Surrogate-model predictions for real and hypothetical materials:

Compound	Space group	Theory	Conduction spin splitting coefficient α [eV Å]
CsMg2H3	No. 63	ML-r²SCAN with spin–orbit coupling	0.0000
BaAg2GeTeS3	P1	ML-r²SCAN with spin–orbit coupling	0.1694
Y3ScO4Br4	P4/mmm	ML-r²SCAN with spin–orbit coupling	0.0000
Zn2SI2	No. 156	ML-r²SCAN with spin–orbit coupling	0.1535